| Formula | Symmetry | System | Functional | Formation energy [eV] |
|---|---|---|---|---|
| zinc chloride | Pnma | neutral vacant Zn site, Zn-rich | ML-r²SCAN | 5.20 |
| MgGa4B6O16 | Cm | neutral vacant O site, O-rich | ML-r²SCAN | 5.32 |
| GaFe3Sb2Au9 | C2/m | neutral Ga vacancy, Ga-rich | ML-r²SCAN | 0.86 |
| Mo5P3 | I4/mcm | neutral vacant Mo site, Mo-rich | ML-r²SCAN | 0.64 |